According to ML-DFT-HSE06, AcCrIn₂Co₂Sn₂O₁₃ (P1̄) has an estimated band-gap energy of 3.14 eV.

At the ML-DFT-HSE06 level, MnSnF₆ (Fm3̄m) shows an estimated band-gap energy of 3.88 eV.

At the ML-DFT-HSE06 level, GeH₁₉C₁₈Cl₂O₄ (C2) shows an estimated band-gap energy of 3.58 eV.

According to ML-DFT-HSE06, Er₆Sn₃GeRh₂S₂₀ (Imm2) (remark: 4f levels left out) has an estimated band-gap energy of 1.97 eV.

At the ML-DFT-HSE06 level, C₆H₈CrO₄ (C2/c) shows an estimated band-gap energy of 4.24 eV.

At the ML-DFT-HSE06 level, Ra3HSi5B7O24 (P1) shows an estimated band-gap energy of 7.07 eV.

According to ML-HSE06+D3, AgAl₃As₂Se₂ (P4̄m2) has an estimated band-gap energy of 2.12 eV.

At the ML-DFT-HSE06 level, Bi₂Be₂GeO₇ (C2/c) shows an estimated band-gap energy of 4.16 eV.

According to ML-DFT-HSE06, MnTaNb₂S₆ (I4̄3m) has an estimated band-gap energy of 0.00 eV.

According to ML-DFT-HSE06, Cd(HSO₃)₂ (P2₁/c) has an estimated band-gap energy of 6.06 eV.

According to ML-DD-r2SCANH with spin-orbit coupling, Sr₂₇O₂₆Te (Fm3̄m) has an estimated band-gap energy of 5.18 eV.

At the ML-DFT-HSE06 level, CsLiZnP₂O₇ (Pmc2₁) shows an estimated band-gap energy of 6.32 eV.

At the ML-DFT-HSE06 level, Ca₃Cd₄Co₃C₂O₁₅ (C2) shows an estimated band-gap energy of 2.75 eV.

At the ML-DFT-HSE06 level, Ba₃Te₂O₇ (C2/c) shows an estimated band-gap energy of 3.58 eV.

At the ML-DFT-HSE06 level, GaP₅ (P3̄1m) shows an estimated band-gap energy of 0.00 eV.

According to ML-DFT-HSE06, MgGe₂O₄ (I4̄m2) has an estimated band-gap energy of 3.93 eV.